Properties predicted by machine learning for real and hypothetical materials (not simulated directly)

compound & space group & functional & cohesive energy E_c [eV per atom] \\
\hline
CrIrSi2 & Pnma & ML-r²SCAN & 5.4 \\
monoclinic AuBe5 & C2/m, No. 12 & ML-r²SCAN & 3.6 \\
trigonal NbSnYO6 & P-31c, No. 163 & ML-r²SCAN & 6.3 \\
orthorhombic PtAu2Te2 & Ibam, No. 72 & ML-r²SCAN & 3.6 \\